SrCa2WN4 [Pbca, no. 61] was studied in ML-DD-RSH-CAM with spin-orbit coupling, where its estimated band gap equals 4.41 eV.

Rb2Mg2As10H6S11 [R3, no. 146] was studied in ML-HSE06 hybrid DFT, where its estimated band gap equals 3.12 eV.

Within ML-HSE06 hybrid DFT, Fe3Sb(TaO4)4 [Fm-3m, no. 225] is found to have an estimated band gap of 1.35 eV.

Within ML-HSE06 hybrid DFT, NaMn3TlNi3S9 [P-3m1, no. 164] is found to have an estimated band gap of 0.00 eV.

PbLaCuS3 [Pnma, no. 62] was studied in ML-HSE06 hybrid DFT, where its estimated band gap equals 2.31 eV.

V2O5 [I-4, no. 82] was studied in ML-GW (G₀W₀@r²SCAN), where its estimated band gap equals 3.16 eV.

Within ML-HSE06 hybrid DFT, NiIrSbO6 [P42nm, no. 102] is found to have an estimated band gap of 1.70 eV.

Within ML-HSE06 hybrid DFT, Si3H4FeO5 [Pc] is found to have an estimated band gap of 4.12 eV.

Within ML-HSE06 hybrid DFT, Sr2TmGaSe5 [Cmc21] (remark: 4f levels left out) is found to have an estimated band gap of 2.07 eV.

Within ML-HSE06 hybrid DFT, Li2Ba4Hf5Ta6O23 [P-3m1, no. 164] is found to have an estimated band gap of 0.55 eV.

K2MoO4 [Fddd, no. 70] was studied in ML-HSE06 hybrid DFT, where its estimated band gap equals 5.86 eV.

CoGa7Al24P32 [Cm] was studied in ML-HSE06 hybrid DFT, where its estimated band gap equals 1.01 eV.